Predictions of a model fitted to DFT for real and hypothetical materials (not simulated directly):

ML-DFT (r2SCAN) gives cubic ZrCoNiIn [F-43m, no. 216] a magnetization M of 0.388 μB per atom.